Neural-network predictions for real and hypothetical materials:

ML-r²SCAN gives the orthorhombic SeSi15C16 (103) surface in Pnn2 a surface energy of 2.73 J/m^2.
ML-HSE predicts that hexagonal Sr4OI6 in P63mc has a high-frequency dielectric constant of 3.86.
ML-r²SCAN predicts that amorphous Co62B18Ta20 (remark: a learned potential made the glass) has a density of 11.18 g/cm3.
ML-r²SCAN predicts that cubic francium in Im-3m has an electron-phonon resistivity at 300 K of 12.0 uOhm cm.
ML-r2SCAN+rVV10 predicts that the orthorhombic MgCdO2 (010) surface in Pmn21 has a valence band maximum below the vacuum level of 5.89 eV.
ML-RPBE gives the rhombohedral InHf6Te8 (0001) surface in R-3 an OH adsorption energy (RPBE) of -1.58 eV.
ML-r²SCAN gives Sn0.56Zn0.31Ge0.13Ox glass (remark: a learned potential made the glass) a low-frequency dielectric constant of 13.9.
ML-DFT-LDA gives the tetragonal GdMg2Sn (110) surface in P4/mmm a vacuum work function of 3.62 eV.